## amorphous Ge14Te29Se57 (at.%)
ML-HSE06 results
remark: a learned potential made the glass
predicted bandgap without tail states: 1.82 eV

## amorphous As26Sb27Se47 (at.%)
ML-HSE06 results
remark: a learned potential made the glass
predicted bandgap without tail states: 1.79 eV

## amorphous Si12As33Te42Se13 (at.%)
ML-r2SCAN+D3 results
remark: a learned potential made the glass
predicted bandgap without tail states: 1.25 eV

## amorphous Ge11Si37Se42S10 (at.%)
ML-HSE06 results
remark: a learned potential made the glass
predicted bandgap without tail states: 2.38 eV